The ML-estimated electron affinity of Ir0.201Cr0.469Se2 is usually quoted as 4.27 eV.